Estimated by a model fitted to DFT

Crystal & Symmetry & Case & Method & Remark & Result \\
\hline
monoclinic ZrO2 & - & K at a Zr site next to a Nb atom occupying a Zr site & ML-estimated HSE06 & shallow levels aren't counted & 0/-2 level relative to the VBM 1.6 eV \\
alpha-Al2O3 & R-3c & S on O's site next to Sb on Al's site & ML-HSE06 & shallow levels aren't counted & transition level above valence band (0/-2) 6.86 eV \\
β-Ga2O3 & - & interstitial O atom with an interstitial Cr atom as its nearest neighbour & ML-predicted HSE06 & shallow levels aren't counted & thermodynamic 0/-1 level above the valence band 3.68 eV \\
o-HfO2 & Pca21 & single F atom replacing O and the N_i defect side by side & ML-predicted HSE06 & - & binding energy at E_F = the conduction band's bottom 0.93 eV \\
C & - & +1 state of Ag_i, diamond-cubic & ML-HSE06 & - & long-range migration barrier 2.77 eV \\
diamond cubic Si & - & substitutional Fe paired with vanadium at an interstitial site & surrogate HSE06 & - & binding energy (positive if they attract) (Fe_Si(0) + vanadium_i(+2) → Fe_Si–vanadium_i(+2)) 0.58 eV \\
diamond-cubic Ge & - & one Al atom in place of a host Ge atom and an interstitial Ni atom side by side & surrogate HSE06 & shallow levels aren't counted & E_C − ε(0/-1) 0.46 eV \\
ZnSe & - & Cr atom at an interstitial site [0], zinc-blende & estimated r2SCAN & - & activation energy for migration 0.65 eV \\
wurtzite ZnO & - & 1NN complex of As on the Zn sublattice with Si at a site normally held by Zn & ML-estimated HSE06 & - & energy lowering upon pairing, As_Zn(+2) + Si_Zn(+2) → As_Zn–Si_Zn(+4) -1.68 eV \\
InGaAs2 & P-4m2 & Be atom at an interstitial site with charge 0, ordered zinc-blende & ML-predicted HSE06 & - & energy barrier for diffusion (excluding formation) 0.89 eV \\
bulk 2H-WSe2 & - & Ru interstitial [0] & surrogate HSE06 & - & migration barrier 1.48 eV \\
rutile GeO2 & - & Na-on-Ge substitution with the Se-on-O substitution as its nearest neighbour & ML-predicted HSE06 & - & binding energy (positive if they attract) (between neutral defects) 3.24 eV \\
molybdenite (MoS2) & P63/mmc & Cu-on-Mo substitution in the first coordination shell of the Ti_Mo substitutional defect & surrogate HSE06 & - & neutral complex dissociation energy 0.43 eV \\
alpha-quartz SiO2 & P3221 & V_O defect adjacent to an interstitial Cr atom & ML-HSE06 & - & stabilization energy of the pair in v_O(0) + Cr_i(0) → v_O–Cr_i(0) 1.19 eV \\
Hf0.5Zr0.5O2 in hafnia's polar orthorhombic form, with Hf and Zr in alternate (001) planes & - & V_Zr-F_i pair & surrogate HSE06 & - & binding energy (positive if they attract) (Fermi level at mid-gap) 0.33 eV \\
zinc-blende SiGe & - & Fe on Ge's site next to Ga on Si's site, an ordered alloy & estimated HSE06 & shallow levels aren't counted & transition level below conduction band (0/-1) 0.5 eV \\
zinc-blende GaAs & - & substitutional Li on the Ga sublattice paired with a Cu interstitial & ML-estimated HSE06 & - & binding energy (positive if they attract) (between neutral defects) 2.12 eV \\
MgO & Fm-3m & nearest-neighbor pair of a Nb atom occupying a Mg site and substitutional Be on the Mg sublattice & ML-estimated HSE06 & - & neutral binding energy 0.48 eV \\
β-Si3N4 & - & C on the Si site next to Sn at a Si site & ML-estimated HSE06 & - & binding energy (positive if they attract) (C_Si(0) + Sn_Si(0) → C_Si–Sn_Si(0)) 0.45 eV \\
4H-SiC & - & B_C-Co_i complex & ML-HSE06 & - & binding energy with pair and constituents neutral 3.02 eV \\
wurtzite GaN & P63mc & Cd on Ga's site next to Hf on Ga's site & ML-predicted HSE06 & - & binding energy (Fermi level at the conduction band's bottom) 0.56 eV \\
wurtzite AlN & P63mc & nearest-neighbor pair of Mn replacing an Al atom and a Hf_Al substitution & ML-estimated HSE06 & - & fixed-charge binding energy (q = +1) 0.21 eV \\
zinc-blende CdTe & - & Sn atom occupying a Cd site paired with a Li_i interstitial & ML-predicted HSE06 & - & binding energy of the neutral pair 0.23 eV \\
ZnS & - & Mo atom at an interstitial site with charge +4, zinc-blende & ML-HSE06 & - & long-range migration barrier 1.6 eV \\